ML-r2SCAN gives amorphous FeCoBC (atomic ratio Fe:Co:B:C = 37:35:20:8) (remark: a learned potential made the glass) a volumetric mass density of 7.64 g/cm^3.
ML-r2SCAN predicts that crystalline TiVN2 on amorphous Al2O3 (remark: a learned potential made the glass) has a work of separation W_sep without relaxation of 1.15 J/m².
ML-r²SCAN+rVV10 with HSE06 band edges predicts that cubic C(111) with a cubic FeCo(110) overlayer, lattice match 3 (remark: this method failed a lab check) has a Schottky barrier height for electrons of 4.41 eV.
ML-r2SCAN gives a (21-32)-oriented surface of K3SrB2O6 (P-3m1) an energy of adsorption of H2O (r²SCAN meta-GGA) of -1.20 eV.
ML-HSE06 on a learned potential's paths gives O diffusion via vacancies in lanthanum scandate (C2/c) (ion charge: -2, path: the easiest) a barrier height for migration of 0.46 eV.
ML-r2SCAN gives the (1-13) surface of YZr8Al7Ga16 (P1) a work function φ of 4.08 eV.
an ML model of the study of a defect (r²SCAN, against HSE06's band edges) gives I in an interstitial position (I_i) in calcium oxide (Fm-3m) (remark: further charges may be stable) a defect formation energy for a midgap Fermi level, minimized over the allowed atomic chemical potentials of 8.09 eV.
ML-r²SCAN+rVV10 predicts that GaCu6Ni3BiO12 (P-1) has a predicted bandgap of 0.51 eV.
ML-r²SCAN with HSE06 band edges gives Pd5B2 on AlGaN2(10-10) (remark: this method failed a lab check) a Schottky barrier height for electrons of 1.85 eV.
ML-r²SCAN+rVV10 with HSE06 band edges gives P21/c TaON(100) on I4/mmm Bi2O2Se(101) a valence band lineup (TaON measured from Bi2O2Se) of -2.12 eV.
ML-r²SCAN+rVV10 predicts that an Ag(001) coating on LiYF4(112) (remark: this method failed a lab check) has an interfacial cleavage energy of 0.41 J/m².
ML-r²SCAN with HSE06's shift gives amorphous SbTeSe (atomic ratio Sb:Te:Se = 48:42:10) (remark: a learned potential made the glass; this method failed a lab check) a predicted optical band gap E_g from the Tauc plot of 0.58 eV.